A machine-learned model estimated all of the following values to approximate the stated functional; they are not calculations or measurements. Some random noise has been added.

According to surrogate r²SCAN+rVV10, the film-substrate work of separation (including relaxation, with the impurity remaining on the surface where it is more stable) for the Ni (111)-on-ZrO2 (111) (baddeleyite type) interface carrying 9.1e14 hydrogen atoms per square centimetre (remark: this method failed a lab check: a work of adhesion's change between two substrates) equals about 0.58 J/m2.
This section concerns the amorphous Ga0.9Al0.1O1.5/Si (100) heterointerface hosting one gold atom in an interstitial position (remark: an idealized interface; a learned potential made the glass), whose segregation energy (energy change on moving the dopant from inside the semiconductor to its most stable interface site) in surrogate DFT (r2SCAN) is about -1.0 eV.
The surrogate r²SCAN+rVV10 data give the relaxed work of separation (cost per unit area of detaching the film, with the impurity on the more favourable face) for an interface holding 0.62 ML of magnesium between TiAl (101) and β-YF3-type YF3 (010) (remark: this method failed a lab check: a work of adhesion's change between two substrates) as 0.5 J/m2.
At the surrogate r²SCAN+rVV10 level, the work of separation (relaxed separated slabs minus the joined interface, per unit area, with the impurity on its preferred side) for Pb (001) bonded to Sn-terminated 211 MAX-type Zr2SnC (0001) with fluorine at an areal density of 8.7 nm^-2 in between (remark: this method has passed no lab check, and failed one on pairs that react) is 0.7 J/m2.
At the surrogate hybrid DFT (HSE06) level, the binding energy (neutral defects, isolated defects minus complex) for interstitial Fe next to interstitial Na in ZnTe (F-43m) is 0.9 eV.
